{"compound": "InPSe2S2", "space_group": "P-4", "system": "neutral V_S defect, S-rich", "method": "ML-r²SCAN+rVV10", "formation enthalpy [eV]": 1.67}
{"compound": "(1 1 1) La4Be3Si20 surface", "space_group": "Pm-3n", "method": "ML-r²SCAN", "E_surf [J/m^2]": 0.91}
{"compound": "GeTiO4", "space_group": "P1", "method": "ML-HSE06", "electronic part of the relative permittivity (εel)": 4.18}
{"compound": "cubic Laves phase NdPt2(111)/hexagonal ZnO(0001)B interface, coincidence cell 3", "method": "ML-r²SCAN+rVV10", "remark": "this method failed a lab check", "work of separation [J/m^2]": 3.33}
{"compound": "cubic ZnSe(110) covered by cubic Sc2O3(100)", "method": "ML-r²SCAN+rVV10 with HSE06 band edges", "valence band offset of the film with respect to the substrate [eV]": -2.18}
{"compound": "single-layer HfS2 supported on Hf(0001)", "method": "ML-r²SCAN+rVV10", "unrelaxed interfacial cleavage energy [J/m^2]": 2.71}
{"compound": "crystalline HfTiC2 on amorphous SiO2", "method": "ML-r²SCAN", "remark": "a learned potential made the glass; this method failed a lab check", "effective work function (EWF) [eV]": 4.47}
{"compound": "(0001) TcCo surface", "space_group": "P312", "method": "ML-r²SCAN", "E_surf [J/m^2]": 2.53}
{"compound": "Sr2GaRuO6", "space_group": "P2_1", "method": "ML-r²SCAN", "bulk modulus K [GPa]": 169}
{"compound": "RbYFe2O5", "space_group": "Pmma", "method": "ML-r²SCAN+U", "heat of formation [eV per atom]": -2.36}
{"compound": "Ti2GeN", "space_group": "P6_3/mmc", "method": "ML-r²SCAN", "shear modulus μ [GPa]": 100}
{"compound": "Rb4ThO4", "space_group": "C2/m", "method": "ML-HSE06", "predicted band gap Eg [eV]": 2.33}
{"compound": "LaAlSeO6", "space_group": "P312", "system": "temperature: 300", "method": "ML-r²SCAN", "directionally averaged lattice thermal conductivity κl at 300 K for a monoisotopic composition (Peierls–Boltzmann equation, r2SCAN) [W/(m K)]": 9.0}
{"compound": "Sr5Gd2Te4I2O23", "space_group": "Aea2", "method": "ML-HSE06", "predicted band gap Eg [eV]": 3.61}
{"compound": "Cs2Tl2PdSn2Te9", "space_group": "P-1", "method": "ML-HSE06", "predicted band gap Eg [eV]": 0.99}
{"compound": "Sc2GeSe5", "space_group": "C2/m", "system": "neutral V_Se defect, Se-rich", "method": "ML-r²SCAN", "formation enthalpy [eV]": 1.43}
{"compound": "(1 1 0) ZnMg3Se4 surface", "space_group": "I-42m", "method": "ML-r²SCAN", "IP [eV]": 6.42}
{"compound": "CuCrIrO6", "space_group": "P-31c", "method": "ML-HSE06", "predicted band gap Eg [eV]": 0.09}
{"compound": "Mo2PtB2", "space_group": "P4/mbm", "system": "pair of Pt_Mo and Mo_Pt antisite defects, charge: 0", "method": "ML-r²SCAN", "total energy change on exchanging the positions of two nearby atoms [eV]": 2.49}
{"compound": "MnMo on amorphous ZrO2 with 4.5 O/nm² between them", "method": "ML-r²SCAN", "remark": "a learned potential made the glass; this method failed a lab check", "effective work function (EWF) [eV]": 4.33}
{"compound": "a-SiO2/InO_x/a-HfO2 (3.6×10¹⁴ In atoms/cm² in the interlayer)", "method": "ML-r²SCAN", "remark": "a learned potential made the glass; this method failed a lab check; the HfO2 is largely crystalline", "ΔVt [V]": -0.168}
{"compound": "K-B-Nb metallic glass (38 at.% B and 5 at.% Nb, balance K)", "method": "ML-r²SCAN", "remark": "a learned potential made the glass", "formation energy per atom [eV per atom]": -0.28}
{"compound": "BiTaO4", "space_group": "I4_1/amd", "system": "Ta_Bi defect", "method": "ML-DD-RSH-CAM", "remark": "further charges may be stable", "transition level ε(+/0) measured from the VBM [eV]": 4.32}
{"compound": "polar orthorhombic hafnia-structured HfO2(100)–Re(0001) interface", "method": "ML-r²SCAN+rVV10 with HSE06 band edges", "n-type Schottky barrier [eV]": 2.09}
{"compound": "amorphous Te76Nb16Al8 oxide", "method": "ML-r²SCAN+rVV10", "remark": "a learned potential made the glass", "formation energy per atom [eV per atom]": -1.55}
{"compound": "amorphous Ta42Fe29Hf20Lu9 oxide", "method": "ML-r²SCAN with HSE06's shift", "remark": "a learned potential made the glass; this method failed a lab check", "predicted Tauc optical gap [eV]": 4.43}
{"compound": "orthorhombic Ca3GeO(110) covered by hexagonal BN(0001)", "method": "ML-r²SCAN+rVV10 with HSE06 band edges", "valence band offset of the film with respect to the substrate [eV]": -4.45}
{"compound": "CdGaGeI7", "space_group": "P21", "method": "ML-r²SCAN+rVV10", "heat of formation [eV per atom]": -0.53}
{"compound": "RbNiN2", "space_group": "P4/mmm", "method": "ML-r²SCAN", "predicted band gap Eg [eV]": 0.00}
{"compound": "GaTaO4", "space_group": "C2/m", "system": "Ta_i defect", "method": "ML-DD-RSH-CAM", "remark": "further charges may be stable", "transition level ε(0/-) measured from the VBM [eV]": 5.98}
{"compound": "Si-Cu-Al-Na metallic glass (26 at.% Cu, 20 at.% Al and 14 at.% Na, balance Si)", "method": "ML-r²SCAN", "remark": "a learned potential made the glass", "formation energy per atom [eV per atom]": 0.01}
{"compound": "CaSiO3", "space_group": "C2/c", "system": "neutral V_O defect, O-rich", "method": "ML-r²SCAN", "formation enthalpy [eV]": 5.59}